Estimates, from a fitted model

For each compound: ML-estimated band gap [electron volts]; ML-estimated hardness [GPa]
RbYCdSe₃ | 2.5, 1.37
Cu$_{0.8}$Pd$_{0.2}$I | 2.2, 1.06
Tm$_{0.95}$Mg$_{0.05}$V$_2$BiO$_8$ (space group #141) | 2.7, 5.3
Ge$_{0.6}$Si$_{0.4}$O$_2$ | 6.3, 9.2
Ni$_{0.8}$Fe$_{0.2}$O | 3.4, 6.1
MnNO$_8$P$_2$ | 3.3, 2.90
Na2TaTiO6 | 3.3, 8.5
Zr$_{0.13}$Ti$_{0.87}$Se$_2$ | 0.09, 1.46
Ag$_3$Ga$_3$Se$_8$Zr | 1.7, 2.23
Ga0.8Sm0.2Se | 1.7, 1.96
InCu0.0875Ag1.6625Sb5.75Se11 | 0.9, 1.07
InOSeTl | 1.6, 1.41
Sn$_{0.99}$Ge$_{0.01}$S | 1.1, 0.68
C$_4$N$_4$NiZn | 4.0, 2.35
Pb$_{0.6}$Sn$_{0.4}$Se | 0.10, 0.53
Zn$_{0.9}$Cd$_{0.1}$SnSb$_2$ | 0.34, 2.80
LaBSe$_{0.6}$S$_{2.4}$ | 2.7, 2.73
Bi$_2$K$_4$Se$_{11}$ | 1.4, 1.01
AgGeLaS$_4$ | 2.8, 2.64
Ag$_2$PTe$_3$ | 0.66, 1.35
Cl$_9$La$_9$Lu$_2$Mo$_4$O$_{24}$ | 3.2, 3.80
RbBi0.9Sc0.1S2 | 1.3, 1.06
Pd$_{0.02}$Mo$_{0.98}$Te$_2$ | 0.8, 2.17
In$_{1.7}$Ga$_{0.3}$Te$_3$ | 1.0, 1.74
PtS$_{1.9}$O$_{0.1}$ | 0.9, 2.95
ordered LiSi$_{0.5}$Ge$_{0.5}$S$_2$ | 3.0, 2.66
Ag$_2$BaS$_4$Si | 2.4, 1.98
As$_2$Cd$_3$HgI$_3$ | 1.8, 1.23
As$_4$FeSi$_4$ | 0.9, 7.4
Ba2GaSbS4.3O0.7 | 2.7, 2.21
EuO$_3$Y | 3.9, 8.6
Bi$_4$Fe$_7$Se$_{13}$ | 0.29, 1.39